Values estimated by a neural network for materials that may not exist.

Within ML-r2SCAN+rVV10 with HSE06 band edges, a Ru(0001) contact to 1L PtS2 (remark: this method failed a lab check) is found to have an electron barrier of 1.26 eV.
melt-quenched amorphous Ge8Sb64Se28 (at.%) was studied in ML-r2SCAN with HSE06's shift (remark: a learned potential made the glass; this method failed a lab check), where its predicted Tauc gap equals 0.34 eV.
melt-quenched amorphous Si0.57B0.36Al0.07O1.211N0.383 was studied in ML-r2SCAN+rVV10 (remark: a learned potential made the glass), where its Young's modulus equals 80 GPa.
Rb2GeF4 [Cmcm] was studied in ML-r²SCAN, where its mean electron mass equals 0.94 electron masses.
Within ML-HSE, Cs2MnAl2Cd2Ni2Cl20 [C2/c] is found to have a predicted band gap of 1.65 eV.
Li2Y2Sn2Mo9O24 [R3m] was studied in ML-r2SCAN+rVV10, where its shear modulus equals 42.1 GPa.
Hf2Nb4Ga3C3 [P-1] was studied in ML-r²SCAN, where its predicted band gap equals 0.00 eV.
amorphous Sb41Si17Se42 was studied in ML-r2SCAN+rVV10 (remark: a learned potential made the glass), where its density equals 4.68 g/cm³.
Within ML-r2SCAN+rVV10 with HSE06 band edges, Pnma LaScO3(001) on R-3 BaSnF6(01-12), fit 2 is found to have a valence offset (film less substrate) of 3.86 eV.
Within ML-r²SCAN, AgNbSe2 [P63/mmc] is found to have a plasma frequency of 0.88 eV.
Within ML-r²SCAN, TmRhB4 [Pbam] is found to have a plasma frequency of 3.05 eV.
Within ML-r²SCAN, the (101) surface of YPS4 [P21/c] is found to have an ionization potential of 6.64 eV.
a RhTe2/AlN(000-1) stack was studied in ML-r²SCAN, where its interface energy equals 1.99 J/m².
Within ML-r2SCAN+rVV10, amorphous Zr39Hf33Ti21Ga7 oxide (remark: a learned potential made the glass) is found to have a formation energy of -3.52 eV/atom.
Within ML-r2SCAN+rVV10 with HSE06 band edges, P on S's site in Li3LaSeS2 [R-3m] (in the growth that favours it most) (remark: further charges may be stable) is found to have a formation energy with Fermi level in mid gap of 1.17 eV.
Within ML-r²SCAN, La12Ga6Ag2Au [R3m] is found to have a predicted band gap of 0.00 eV.
Within ML-HSE, Si-site Mg (Mg_Si) in Na2SiO2(OH)2·4H2O [P-1] (remark: further charges may be stable) is found to have a transition level above valence band (+1/0) of 1.42 eV.
Within ML-r2SCAN+rVV10, hexagonal GaN(11-20) on top of Ga2AsP(100) [zincblende (110)] (remark: this method failed a lab check) is found to have a work of separation of 1.26 J/m².
Within ML-HSE06+D3, CoHfSi2Se6 [R3] is found to have an energy of formation of -0.73 eV per atom.
The (100) face of Fe3Sn3MoF17 [P2_1/c] was studied in ML-r2SCAN+U, where its ionization potential equals 5.48 eV.
An interstitial B atom (B_i) in Sn2GeSiO8 [I-4] was studied in an ML model of the study of a defect (r2SCAN, against HSE06's band edges) (remark: further charges may be stable), where its defect's formation energy in mid-gap, under the growth that favours it equals -0.07 eV.
C14H16CuN2O6 [P21/c] was studied in ML-r2SCAN+rVV10, where its bulk modulus equals 19.1 GPa.
Within ML-r2SCAN+rVV10, CaZnC4 [P6/mmm] is found to have a plasma frequency of 5.20 eV.
Within ML-r2SCAN+rVV10, LiGa(110) on top of Co2MnSi(110) (remark: this method failed a lab check) is found to have a work of separation of 2.83 J/m².